Estimates for ideal, clean interfaces

Zn(0001) on ZrO2(001) (tetragonal zirconia structure) by estimated r2SCAN+rVV10 (remark: this method failed a lab check: a work of adhesion's change between two substrates) => ideal work of separation 0.48 J m⁻²
P-4m2 InGaAs2(100) [zincblende (110)] on R-3m B(10-11) by estimated r2SCAN+rVV10 => ideal work of separation 1.78 J m⁻²
AlB2 (10-11)/LaZn (110) interface by estimated r2SCAN+rVV10 => ideal work of separation 2.32 J m⁻²
ZnO (10-10)/BaSnO3 (100) interface by estimated r2SCAN+rVV10 => ideal work of separation 1.45 J m⁻²
Zr(0001) on B-ended AlB2(0001) (aluminium diboride structure) by estimated r2SCAN+rVV10 (remark: this method has passed no lab check, and failed one on pairs that react) => ideal work of separation 5.23 J m⁻²
PtGe2 (110)/NiS (11-20) interface by estimated r2SCAN+rVV10 => ideal work of separation 1.23 J m⁻²
DyH2 (111)/PrMg (111) interface by estimated r2SCAN+rVV10 => ideal work of separation 1.32 J m⁻²
V3B2 (201)/MgAl2O4 (100) interface by estimated r2SCAN+rVV10 (remark: this method failed a lab check: work of separation) => ideal work of separation 2.71 J m⁻²
OsP2 (101)/LaN (100) interface by estimated r2SCAN+rVV10 => ideal work of separation 1.73 J m⁻²
NiAl (110)/Ca (110) interface by estimated r2SCAN+rVV10 => ideal work of separation 1.77 J m⁻²
monoclinic MoO2 (010)/YSe (100) interface by estimated r2SCAN+rVV10 => ideal work of separation 1.94 J m⁻²
K2PtS2 (011)/MgF2 (100) interface by estimated r2SCAN+rVV10 => ideal work of separation 0.32 J m⁻²
MnPd (101)/HgCdO2 (100) interface by estimated r2SCAN+rVV10 (remark: this method failed a lab check: work of separation) => ideal work of separation 1.85 J m⁻²
MoB2 (01-12)/NdPt2 (110) interface by estimated r2SCAN+rVV10 => ideal work of separation 3.13 J m⁻²
Fm-3m GeTe(100) on P21/c As2Se3(010) by estimated r2SCAN+rVV10 => ideal work of separation 0.33 J m⁻²
ZrRh3 (111)/Ti2GaN (0001) interface by estimated r2SCAN+rVV10 => ideal work of separation 5.35 J m⁻²
Be2C (111)/ScCl3 (0001) interface by estimated r2SCAN+rVV10 => ideal work of separation 0.27 J m⁻²
Cu (110)/KHoS2 (0001) interface by estimated r2SCAN+rVV10 (remark: this method failed a lab check: work of separation) => ideal work of separation 0.37 J m⁻²
Sn (100)/Cu3NbSe4 (110) interface by estimated r2SCAN+rVV10 (remark: this method failed a lab check: work of separation) => ideal work of separation 0.72 J m⁻²
TaIr3 (110)/LaZn (110) interface by estimated r2SCAN+rVV10 => ideal work of separation 4.49 J m⁻²
Nb3Pt (110)/rhombohedral LaAlO3 (11-20) interface by estimated r2SCAN+rVV10 (remark: this method failed a lab check: work of separation) => ideal work of separation 2.19 J m⁻²
Fm-3m DyH2(110) on Pm-3m BaSnO3(110) by estimated r2SCAN+rVV10 (remark: this method failed a lab check: work of separation) => ideal work of separation 2.15 J m⁻²
Ru (0001)/PdGe (111) interface by estimated r2SCAN+rVV10 => ideal work of separation 3.64 J m⁻²
Tm (10-10)/ScPd3 (100) interface by estimated r2SCAN+rVV10 => ideal work of separation 3.83 J m⁻²
4H-type SiC (10−10) with a Na (110) overlayer by estimated r2SCAN+rVV10 (remark: this method failed its lab check) => ideal work of separation 1.62 J m⁻²
MnPt (101)/PrHg (111) interface by estimated r2SCAN+rVV10 => ideal work of separation 2.59 J m⁻²
NbC (100)/ScGe (111) interface by estimated r2SCAN+rVV10 => ideal work of separation 2.05 J m⁻²
hexagonal YSi2 (11-20)/TaTe2 (20-1) interface by estimated r2SCAN+rVV10 => ideal work of separation 0.65 J m⁻²
I-42m V3S(110) on Pm-3m MgAg(110) by estimated r2SCAN+rVV10 => ideal work of separation 2.01 J m⁻²
RuO2 (100)/V (110) interface by estimated r2SCAN+rVV10 => ideal work of separation 6.3 J m⁻²
PdCoO2 (01-12)/VB (001) interface by estimated r2SCAN+rVV10 => ideal work of separation 3.42 J m⁻²
Bi4Si3O12 (110)/BaMg2P2 (10-11) interface by estimated r2SCAN+rVV10 => ideal work of separation 0.91 J m⁻²